Surrogate-model predictions

Pm-3m ScPt(110) on P21/c NdSe2(100) by ML-r2SCAN+rVV10 (remark: this method failed a lab check: work of separation) -> ideal work of separation (W_sep) 1.37 J/m^2
film of Hf(10-10) on Nb5Te4(110) by ML-r2SCAN+rVV10 -> ideal work of separation (W_sep) 2.06 J/m^2